Neural-network predictions for materials that may not exist

crystal & space group & method & interband ε2 (1 eV) \\
\hline
YPt$_7$Si$_2$ & I4/mmm & ML-r2SCAN & 26.5 \\
GdCo$_2$Ni$_3$ & Cmmm & ML-r2SCAN & 40.2 \\
Ta$_4$GaAlN$_2$ & P$\bar{6}$m2 & ML-r2SCAN & 33.4 \\
LaBe$_2$N$_2$ & P4/nmm & ML-r2SCAN+rVV10 & 4.58 \\
ZrAs2 & Pnma & ML-r2SCAN & 23.3 \\
La2Ir3Ge & R-3m & ML-r2SCAN & 38.8 \\
SrZrAs$_2$Pd$_2$Rh$_2$ & Pn$\bar{3}$m & ML-r2SCAN & 19.9 \\
NbVGaC & P-3m1 & ML-r2SCAN & 28.5 \\
Cu5ZnAu4 & P4/mmm & ML-r2SCAN & 10.6 \\
CaNiC$_2$ & Cc & ML-r2SCAN & 6.2 \\
LuNa$_4$Co & F$\bar{4}$3m & ML-r2SCAN & 31.7 \\
Zr$_2$Al$_3$ & Cmcm & ML-r2SCAN & 28.1 \\
ZrIrGa4 & Cmcm & ML-r2SCAN & 36.5 \\
WSiB$_4$ & Immm & ML-r2SCAN & 23.7 \\
SrLaLi$_5$As$_2$ & P4/mmm & ML-r2SCAN & 7.9 \\
Ba$_2$In$_4$Ge$_3$Sn & P$\bar{4}$m2 & ML-r2SCAN & 17.6 \\
Ru$_5$Ni & Amm2 & ML-r2SCAN & 77 \\
IrCu3Sb2 & C2/m & ML-r2SCAN & 35.1 \\
SbZrNi & Ima2 & ML-r2SCAN & 23.1 \\
CoAlGe$_2$ & Cmcm & ML-r2SCAN & 23.0 \\
BaCu5AuP2 & P4/mmm & ML-r2SCAN & 13.9 \\
AgCuHf₃VY₂ & P4̄m2 & ML-r2SCAN & 37.2 \\
Ca$_3$RuInP$_4$ & P2/m & ML-r2SCAN & 10.2 \\
AlCo$_5$Ir$_2$Rh$_{10}$ & Amm2 & ML-r2SCAN & 69 \\